| crystal | symmetry | functional | result |
|---|---|---|---|
| MgCd2O3 | Cmcm | ML-HSE06 | clamped-ion dielectric permittivity ε(∞) 3.89 |
| ordered Hg₀.₅Mg₀.₅GeAs₂ | I4̄ | ML-r2SCAN | clamped-ion dielectric permittivity ε(∞) 14.4 |
| ReBi₃O₈ | I2₁3 | ML-HSE06 | clamped-ion dielectric permittivity ε(∞) 4.55 |
| B₂Al₃As₅ | I4̄m2 | ML-r2SCANh | clamped-ion dielectric permittivity ε(∞) 8.8 |
| Mo₂PaAcO₈ | I4̄ | ML-r2SCAN+U and HSE06 | clamped-ion dielectric permittivity ε(∞) 5.21 |
| BaAs₂O₆ | C2/c | ML-r2SCAN | clamped-ion dielectric permittivity ε(∞) 3.15 |
| Sr3Bi2Pt3Pb3Se15 | P4/nmm | ML-HSE06 | clamped-ion dielectric permittivity ε(∞) 11.5 |
| ordered Zr₀.₈₇₅Ti₀.₁₂₅O₂ | Pm | ML-r2SCAN | ion-clamped dielectric constant (r²SCAN) 5.07 |
| Tb₃ONSe₂ | C2/m | ML-r2SCAN | ion-clamped dielectric constant (r²SCAN) 6.03 |
| CeCs₂P₂S₇ | C2 | ML-r2SCAN | ion-clamped dielectric constant (r²SCAN) 4.10 |
| VNb₃Ba₁₂K₄O₂₄ | P1 | ML-r2SCAN | ion-clamped dielectric constant (r²SCAN) 3.68 |
| Cd₄Mg₃Se₆S | P2₁/c | ML-r2SCAN | ion-clamped dielectric constant (r²SCAN) 5.17 |